Compound, Space group, Theory, Static dielectric constant κ
Cr₂ScNa₃S₆, "C2/m, no. 12", ML-r2SCAN, 12.7
GaAlP2S8, P222, ML-r²SCAN and r²SCAN+rVV10, 4.95
VSrSiGeO₆, "P3m1, no. 156", ML-r²SCAN+U+rVV10 and HSE06, 10.1
Cr₂BeO₄, "Fd3̄m, no. 227", ML-r²SCAN+U and HSE06, 9.0